Formula & Symmetry & Case & Theory & Remark & Trap level Et − Ev (+/0) [eV] \\
\hline
trigonal Fe₃SeS₂O₉ & P3̄, #147 & C_O & ML-r2SCAN with HSE06 band edges & further charges may be stable & 1.24 \\
orthorhombic SnSrN₂ & Pbca, #61 & Sn_N & ML-r2SCAN with HSE06 band edges & further charges may be stable & 1.33 \\